{"compound": "cubic strontium titanate (100) with a hexagonal lanthanum fluoride selenide (0001) overlayer, lattice match 3", "method": "ML-r2SCAN+rVV10", "remark": "this method failed a lab check", "W_sep [J/m^2]": 1.22}
{"compound": "tetragonal zinc germanium phosphide (110) with a cubic potassium bromide (100) overlayer", "method": "ML-r2SCAN+rVV10", "remark": "this method failed a lab check", "W_sep [J/m^2]": 0.21}
{"compound": "hexagonal Ta₂AlC(0001) with a hexagonal ScAl₃C₃(0001) overlayer", "method": "ML-r2SCAN+rVV10", "remark": "this method failed a lab check", "W_sep [J/m^2]": 2.37}
{"compound": "half-Heusler VFeSb(110) with a hexagonal vanadium aluminum carbide (0001) overlayer", "method": "ML-r2SCAN+rVV10", "remark": "this method failed a lab check", "W_sep [J/m^2]": 4.55}
{"compound": "hexagonal ruthenium(0001) with a zircon-type hafnium silicate (101) overlayer", "method": "ML-r2SCAN+rVV10", "remark": "this method failed a lab check", "W_sep [J/m^2]": 1.59}
{"compound": "rhombohedral SrZrN₂(10-14) with a monoclinic Ba₃As₁₄(010) overlayer", "method": "ML-r2SCAN+rVV10", "remark": "this method failed a lab check", "W_sep [J/m^2]": 0.54}
{"compound": "orthorhombic LaRh(001) with a rhombohedral barium hexafluorotitanate (01-12) overlayer", "method": "ML-r2SCAN+rVV10", "remark": "this method failed a lab check", "W_sep [J/m^2]": 0.97}
{"compound": "titanium dioxide (100) (P4₂/mnm) with a trigonal CaZn₂P₂(0001) overlayer", "method": "ML-r2SCAN+rVV10", "remark": "this method failed a lab check", "W_sep [J/m^2]": 0.47}
{"compound": "indium monoselenide (0001) (P6₃/mmc) with a tetragonal niobium phosphide (001) overlayer", "method": "ML-r2SCAN+rVV10", "remark": "this method failed a lab check", "W_sep [J/m^2]": 1.97}
{"compound": "monoclinic niobium pentoxide (100) with a hexagonal tantalum disulfide (0001) overlayer", "method": "ML-r2SCAN+rVV10", "remark": "this method failed a lab check", "W_sep [J/m^2]": 0.37}
{"compound": "hexagonal magnesium(0001) with a cubic V₃Ge(100) overlayer", "method": "ML-r2SCAN+rVV10", "remark": "this method failed a lab check", "W_sep [J/m^2]": 2.15}
{"compound": "cubic niobium-germanium(110) with a cubic ruthenium aluminide (110) overlayer", "method": "ML-r2SCAN+rVV10", "remark": "this method failed a lab check", "W_sep [J/m^2]": 4.80}
{"compound": "Amm2 KNbO3(010) on P42/nmc ZrO2(100)", "method": "ML-r2SCAN+rVV10", "remark": "this method failed a lab check", "W_sep [J/m^2]": 1.39}
{"compound": "hexagonal lanthanum(0001) with a tetragonal Ti₅Si₄(001) overlayer", "method": "ML-r2SCAN+rVV10", "remark": "this method failed a lab check", "W_sep [J/m^2]": 2.75}
{"compound": "cubic zirconium nitride (100) with a cubic TiIr₃(110) overlayer", "method": "ML-r2SCAN+rVV10", "remark": "this method failed a lab check", "W_sep [J/m^2]": 3.53}
{"compound": "tetragonal tin dioxide (110) with an orthorhombic rubidium tetrachlorozincate (001) overlayer", "method": "ML-r2SCAN+rVV10", "remark": "this method failed a lab check", "W_sep [J/m^2]": 0.63}